Rough figures, taken from calculations and perturbed at random.

If approximate HSE06 is used for interstitial H next to interstitial H in ZrSiO4 (I41/amd), the resulting metastable (−1/−2) level's depth below the conduction band minimum is about 1.6 eV.
In this work, the metastable (−1/−2) level's depth below the conduction band minimum for a defect pair of C at the As position and an As monovacancy in aluminium arsenide at the approximate HSE06 level is 0.8 eV.
We consider a defect pair of Ga at the Cd position and an interstitial H atom in cadmium(II) telluride, for which the approximate HSE06 metastable (+2/+1) level's depth below the conduction band minimum is about 0.26 eV.
This section concerns a defect pair of B at the Si position and F at the C position in 4H-carborundum, whose metastable (+1/0) level's depth below the conduction band minimum in approximate HSE06 is about 1.59 eV.
